Estimates, from a fitted model

ML-estimated bulk modulus [GPa]
NaZnCl3: 18
KFeAs: 35
LiCr(SiS3)2: 41
Zn5CuS6: 77
FeAuNi: 150
CaClO: 32
ZnP: 80
SrTi2Bi4C6O23: 64